Machine-learning estimates, not calculations

{"formula": "CoSn2(100) (I4/mcm) with a Ni(111) (Fm-3m) overlayer", "xc": "surrogate r2SCAN+rVV10", "ideal work of separation (W_sep) [J m-2]": 2.39}
{"formula": "P6/mmm Li3N(10-10) on Pmc21 AlGaN2(100) [wurtzite (11-20)]", "xc": "surrogate r2SCAN+rVV10", "ideal work of separation (W_sep) [J m-2]": 3.1}
{"formula": "NaYS2(10-14) (R-3m) with a LaAlO3(110) (Pm-3m) overlayer", "xc": "surrogate r2SCAN+rVV10", "ideal work of separation (W_sep) [J m-2]": 1.15}
{"formula": "Cu2GeS3(010) (Cc) with a HfPdSn(110) (F-43m) overlayer", "xc": "surrogate r2SCAN+rVV10", "ideal work of separation (W_sep) [J m-2]": 1.95}
{"formula": "Im-3m Na(100) on Pm-3m MgAg(110)", "xc": "surrogate r2SCAN+rVV10", "ideal work of separation (W_sep) [J m-2]": 0.9}
{"formula": "W2C(010) (Pbcn) with a Mo2GaC(0001) (P63/mmc) overlayer", "xc": "surrogate r2SCAN+rVV10", "ideal work of separation (W_sep) [J m-2]": 5.55}
{"formula": "LaInO3(110) (Pnma) with a TiP2S6(100) (Fdd2) overlayer", "xc": "surrogate r2SCAN+rVV10", "ideal work of separation (W_sep) [J m-2]": 0.81}
{"formula": "Bi(0001)–rock salt-structured SrO(001) interface", "xc": "surrogate r2SCAN+rVV10", "remark": "this method failed a lab check: a work of adhesion's change between two substrates", "separation work [J m-2]": 0.39}
{"formula": "Mg(10-10) (P63/mmc) with a Co2Al9(101) (P21/c) overlayer", "xc": "surrogate r2SCAN+rVV10", "ideal work of separation (W_sep) [J m-2]": 2.1}
{"formula": "BaHBr(001) (P4/nmm) with a Zr3GeO8(001) (I-42m) overlayer", "xc": "surrogate r2SCAN+rVV10", "ideal work of separation (W_sep) [J m-2]": 0.35}
{"formula": "P63/mmc ZrNi3(10-10) on Fm-3m Cu(111)", "xc": "surrogate r2SCAN+rVV10", "ideal work of separation (W_sep) [J m-2]": 4}
{"formula": "Nb3Pt(100) (Pm-3n) with an YB12(100) (Fm-3m) overlayer", "xc": "surrogate r2SCAN+rVV10", "ideal work of separation (W_sep) [J m-2]": 5.76}